Throughout this document, values are a machine-learned model's estimates of what the named functional would produce, not calculations or measurements. Some random noise has been added.

With ML-estimated HSE06, the defect-pair binding energy (all species neutral, positive for attraction) for a single Pd atom replacing Ge in the first coordination shell of S occupying one Ge site in germanium is about 2.0 eV.
The ML-estimated r2SCAN result for the segregation energy (negative when the best interface site is more stable than a site inside the semiconductor) of an interstitial Mn atom at an interface site in the Ca/Si(001) stack (remark: an idealized interface) is -1.77 eV.
The value we adopt for the ML-estimated r2SCAN best-site segregation energy of the vanadium interstitial at the interface that Si(110) forms with HfW2 (relaxed from COD 1538989) (remark: an idealized interface) is about -2.5 eV.
If ML-estimated HSE06 is used for the Ag-on-Si substitution in the first coordination shell of S on the Si sublattice in SiGe, ordered as zinc blende (the real alloy is random) (remark: all defects neutral), the resulting pair binding energy is 1.6 eV.
The ML-estimated HSE06 result for the defect-defect binding energy of a single Pd atom replacing Si and substitutional W on the Si site side by side in silicon (remark: all defects neutral) is 0.94 eV.
If you need the pair stabilization energy (energy saved by combining two neutral defects into a neutral complex) for an extra Sc atom between lattice sites and P substituting for Al side by side in rhombohedral LaAlO3, ML-estimated HSE06 gives about 1.89 eV.
For the Bi-on-Si substitution at the interface of SiGe(110) with an overlayer of Sc (remark: an idealized interface), we find the ML-estimated r2SCAN interfacial segregation energy to be -1.5 eV.
